Estimates for ideal, clean interfaces

{"formula": "Hf(0001)/InN(11-20) interface", "xc": "ML-predicted r²SCAN+rVV10", "remark": "this method failed a lab check: work of separation", "work of separation (WoS) [J m⁻²]": 4.82}
{"formula": "ThP(100)/TmTl(100) interface", "xc": "ML-predicted r²SCAN+rVV10", "work of separation (WoS) [J m⁻²]": 1.93}